Estimated by a model fitted to DFT

When Ba_Hf-Sr_Hf in m-HfO₂ is calculated with surrogate HSE06 (remark: shallow levels aren't counted), the transition level above valence band (0/-2) is 1.55 eV.